Estimates for ideal, clean interfaces

ML-predicted r2SCAN+rVV10 run on Ni3Sn4 (100) (C2/m)/Zr2Ni (101) (I4/mcm) stack finished: work of separation = 3.77 J/m²
ML-predicted r2SCAN+rVV10 run on TaAs2 (10-1) (C2/m)/NbSe2 (0001) (P6_3/mmc) stack finished: work of separation = 0.45 J/m²